A fitted model's guesses.

[ML-r2SCAN+rVV10] Li6Be3GaAuCl16 in P21: K_0 = 18.3 GPa
[ML-r2SCAN] UTaB₂ in Pnma: K_0 = 203 GPa
[ML-r2SCAN+rVV10] Cd₄Hg₂TeSe₄I₂ in P2₁/c: K_0 = 25.6 GPa
[ML-r2SCAN] MgZr4As12Pd6Ru4 in Im-3: K_0 = 146 GPa
[ML-r2SCAN] La₃NiPt₂ in Pnma: K_0 = 69 GPa
[ML-r2SCAN] HfMn3Nb8 in Cm: K_0 = 139 GPa
[ML-r2SCAN] YNaCr₂O₈ in I-4: K_0 = 89 GPa
[ML-r2SCAN+U+rVV10] Ti₃Ga₉O₁₆ in P-1: K_0 = 111 GPa
[ML-r2SCAN] CsRbHf₄O₉ in Immm: K_0 = 81 GPa
[ML-r2SCAN] ErCuGe in P6₃mc: K_0 = 100 GPa
[ML-r2SCAN+rVV10] Sr6SbS4 in Cmcm: K_0 = 44.2 GPa
[ML-r2SCAN] Hg₂AuSb in P4/mmm: K_0 = 59 GPa